Surrogate-model predictions

tetragonal TaNi2 (112)/tetragonal ZnGeP2 (110) interface
functional: ML-r2SCAN+rVV10
remark: this method failed a lab check: work of separation
work of separation: 3.2 J/m²

cubic Co (111)/rhombohedral RbDyS2 (10-14) interface
functional: ML-r2SCAN+rVV10
remark: this method failed a lab check: work of separation
work of separation: 1.58 J/m²

orthorhombic BeAl2O4 (100)/hexagonal PbI2 (0001) [4H polytype] interface
functional: ML-r2SCAN+rVV10
work of separation: 0.36 J/m²

cubic TmTl (110)/cubic RuSi (110) interface
functional: ML-r2SCAN+rVV10
remark: this method failed a lab check: work of separation
work of separation: 2.95 J/m²

trigonal Ta2C (01-11)/cubic YAg (100) interface
functional: ML-r2SCAN+rVV10
work of separation: 2.86 J/m²

hexagonal Ni3N (0001)/cubic LaPb3 (111) interface
functional: ML-r2SCAN+rVV10
work of separation: 2.69 J/m²

P4/mbm YB4(100) on Fm-3m Ir2P(111)
functional: ML-r2SCAN+rVV10
work of separation: 3.36 J/m²

VB (111) covered by La (001)
functional: ML-r2SCAN+rVV10
remark: this method has passed no lab check, and failed one on pairs that react
work of separation: 2.89 J/m²

cubic YAg (100)/orthorhombic SrNbO3 (101) interface
functional: ML-r2SCAN+rVV10
work of separation: 2.25 J/m²

hexagonal Ti2GaN (0001)/cubic YbPd (111) interface
functional: ML-r2SCAN+rVV10
work of separation: 3.5 J/m²

Mo(110) on MgB-ended MgB2(10−14) (aluminium diboride structure)
functional: ML-r2SCAN+rVV10
remark: this method has passed no lab check, and failed one on pairs that react
work of separation: 3.29 J/m²

cubic HoRh (110)/hexagonal BaAg5 (10-10) interface
functional: ML-r2SCAN+rVV10
work of separation: 1.95 J/m²

tetragonal TiAl (110)/hexagonal Hf (10-10) interface
functional: ML-r2SCAN+rVV10
work of separation: 3.35 J/m²

hexagonal Ti2AlN (0001)/cubic ZnTe (100) interface
functional: ML-r2SCAN+rVV10
remark: this method failed a lab check: work of separation
work of separation: 2.37 J/m²

cubic K (110)/hexagonal PtSn (10-10) interface
functional: ML-r2SCAN+rVV10
work of separation: 1.2 J/m²

rhombohedral Ba2PCl (10-14)/cubic GaN (110) interface
functional: ML-r2SCAN+rVV10
work of separation: 1.39 J/m²

cubic NdZn (100)/trigonal CaMg2As2 (0001) interface
functional: ML-r2SCAN+rVV10
remark: this method failed a lab check: work of separation
work of separation: 1.44 J/m²

VSi2 (0001) covered by Zn (0001)
functional: ML-r2SCAN+rVV10
remark: this method has passed no lab check, and failed one on pairs that react
work of separation: 1.92 J/m²

P6/mmm HfB2(10-11) on P6222 NbSi2(0001)
functional: ML-r2SCAN+rVV10
work of separation: 3.64 J/m²

RuO2 (100) covered by CoAl (110)
functional: ML-r2SCAN+rVV10
remark: this method has passed no lab check, and failed one on pairs that react
work of separation: 3.17 J/m²

cubic BaMoO3 (100)/cubic NbC (100) interface
functional: ML-r2SCAN+rVV10
work of separation: 1.56 J/m²

P21/m TaSe3(10-2) on I4/mcm BaTe2(112)
functional: ML-r2SCAN+rVV10
remark: this method failed a lab check: work of separation
work of separation: 0.4 J/m²

tetragonal MoSi2 (110)/hexagonal Lu (0001) interface
functional: ML-r2SCAN+rVV10
work of separation: 3.46 J/m²

cubic ScRh3 (100)/hexagonal BN (0001) interface
functional: ML-r2SCAN+rVV10
remark: this method failed a lab check: work of separation
work of separation: 0.86 J/m²

hexagonal InGaO3 (0001)/tetragonal MgF2 (101) interface
functional: ML-r2SCAN+rVV10
work of separation: 0.92 J/m²

cubic VN (100)/orthorhombic BiInO3 (110) interface
functional: ML-r2SCAN+rVV10
remark: this method failed a lab check: work of separation
work of separation: 0.92 J/m²

rhombohedral TlErS2 (0001)/InSe (0001) (P63/mmc) interface
functional: ML-r2SCAN+rVV10
work of separation: 0.19 J/m²

Fm-3m Pt(110) on P21/c MoO2(100)
functional: ML-r2SCAN+rVV10
work of separation: 2.17 J/m²

Fm-3m Co(100) on Pm-3n V3Ge(100)
functional: ML-r2SCAN+rVV10
work of separation: 4.73 J/m²

tetragonal TiAl3 (101)/tetragonal SrWO4 (001) interface
functional: ML-r2SCAN+rVV10
remark: this method failed a lab check: work of separation
work of separation: 1.18 J/m²

Pm-3m TlBr(110) on F-43m SiC(100)
functional: ML-r2SCAN+rVV10
work of separation: 1.27 J/m²

cubic Pb (111)/tetragonal CdSnAs2 (101) interface
functional: ML-r2SCAN+rVV10
remark: this method failed a lab check: work of separation
work of separation: 0.73 J/m²